A fitted model's guesses for possibly hypothetical materials (not first-principles results).

[ML-r²SCAN+U] CaIn2(P2O7)2 (space group P-1): F_vib including zero-point energy at 200 K = 82.2 meV per atom
[ML-DFT-r2SCAN] NiRhZnIn (space group Pmmm): F_vib including zero-point energy at 200 K = 6.2 meV per atom
[ML-DFT-r2SCAN] CaO3 (space group Aea2): F_vib including zero-point energy at 200 K = 56.2 meV per atom
[ML-r²SCAN+rVV10] NaInSeS (space group I212121): F_vib including zero-point energy at 200 K = 0.5 meV per atom
[ML-DFT-r2SCAN] Sr2DyNbO6 (space group P21/c): F_vib including zero-point energy at 200 K = 40.4 meV per atom
[ML-r²SCAN+rVV10] K2ZnBr4 (space group Pnma): F_vib including zero-point energy at 200 K = -25.3 meV per atom
[ML-r²SCAN+U] Mg3V2NiO8 (space group Pban): F_vib including zero-point energy at 200 K = 67.3 meV per atom
[ML-r²SCAN+U] CoRhVO6 (space group P-31c): F_vib including zero-point energy at 200 K = 64.9 meV per atom
[ML-DFT-r2SCAN] TbCO3 (space group Pnma): F_vib including zero-point energy at 200 K = 87.1 meV per atom
[ML-DFT-r2SCAN] K2TiCu3Se4S5 (space group P2/m): F_vib including zero-point energy at 200 K = 5.3 meV per atom
[ML-r²SCAN+U] MgAs(CO3)2 (space group R-3): F_vib including zero-point energy at 200 K = 94.8 meV per atom
[ML-DFT-r2SCAN] Ba3ZnO4 (space group P21/m): F_vib including zero-point energy at 200 K = 15.5 meV per atom
[ML-r²SCAN+rVV10] BaCaZnSbAs (space group Cmc21): F_vib including zero-point energy at 200 K = -9.2 meV per atom
[ML-DFT-r2SCAN] CaCoN (space group P42/mmc): F_vib including zero-point energy at 200 K = 45.2 meV per atom
[ML-DFT-r2SCAN] CaCrIO6 (space group P312): F_vib including zero-point energy at 200 K = 65.9 meV per atom
[ML-DFT-r2SCAN] BaPd2As2 (space group F222): F_vib including zero-point energy at 200 K = -11.3 meV per atom
[ML-r²SCAN+rVV10] CuC2N2H4O (space group P-1): F_vib including zero-point energy at 200 K = 185.5 meV per atom
[ML-DFT-r2SCAN] Rb2O2H2SCl4 (space group Cmc21): F_vib including zero-point energy at 200 K = 57.7 meV per atom
[ML-DFT-r2SCAN] Tm4In2O9 (space group P-3c1): F_vib including zero-point energy at 200 K = 44.5 meV per atom
[ML-r²SCAN+rVV10] Ho2MgTe4 (space group C2/m): F_vib including zero-point energy at 200 K = -15.1 meV per atom
[ML-DFT-r2SCAN] BaIn2O4 (space group Cmc21): F_vib including zero-point energy at 200 K = 35.3 meV per atom
[ML-r²SCAN+U] PbNiF6 (space group R-3): F_vib including zero-point energy at 200 K = 32.4 meV per atom
[ML-r²SCAN+rVV10] AuAl5Te8 (space group P-42m): F_vib including zero-point energy at 200 K = -3.0 meV per atom
[ML-DFT-r2SCAN] VAsO4F (space group Pmmn): F_vib including zero-point energy at 200 K = 66.4 meV per atom
[ML-r²SCAN+rVV10] Ti4Te3As2O6F26 (space group Cc): F_vib including zero-point energy at 200 K = 42.2 meV per atom
[ML-DFT-r2SCAN] HfTi2N4 (space group P-1): F_vib including zero-point energy at 200 K = 66.6 meV per atom
[ML-r²SCAN+U] CrIrW2O6 (space group R3): F_vib including zero-point energy at 200 K = 58.9 meV per atom
[ML-r²SCAN+rVV10] MoNOF9 (space group P21/c): F_vib including zero-point energy at 200 K = 55.1 meV per atom
[ML-DFT-r2SCAN] Y2CrAs3O7 (space group P-31m): F_vib including zero-point energy at 200 K = 47.5 meV per atom
[ML-DFT-r2SCAN] BiIn2TaOs8 (space group P213): F_vib including zero-point energy at 200 K = -2.2 meV per atom
[ML-r²SCAN+rVV10] TlYGeCl6 (space group P312): F_vib including zero-point energy at 200 K = -12.2 meV per atom
[ML-r²SCAN+rVV10] K4HgP2 (space group R-3m): F_vib including zero-point energy at 200 K = -12.8 meV per atom